Estimates, from a fitted model

For each compound: ML-estimated isotropic shear modulus [GPa]; ML-estimated melting point [K]; ML-estimated formation energy [eV atom⁻¹]
Fe₄Nd₃Ge₄ is 46.0 1526 -0.57
RhBr₃ (rhodium bromide) is 13.4 730 -0.59
Fe₀.₇₈Pd₀.₂₂ (Im3̄m) is 61 1569 -0.02
Na₁.₅K₁.₅MnPCO₇ is 27.0 1117 -2.28
ZnCsCl₃ is 6.9 635 -1.88
Ba₀.₉₂Ni₄Sb₁.₉Sn₁₀.₁ is 39.7 1038 -0.32
Al₂SrSm₂S₇ (I4/mmm) is 34.4 1447 -1.99
Ir0.87Cu0.13O2 is 80 1587 -0.80